Output of a DFT surrogate for real and hypothetical materials (not first-principles results):

F18 In5 Rb2 Sc1 Sn2 (space group Pc) was studied in ML-r2SCAN shifted to the HSE06 gap, where its optical absorption coefficient for vertical transitions at a wavelength of 589 nm equals 0.0 per μm.
Within ML-r2SCAN shifted to the HSE06 gap, barium sulphite (space group P2_1/m) is found to have an optical absorption coefficient for vertical transitions at a wavelength of 589 nm of 0.0 per μm.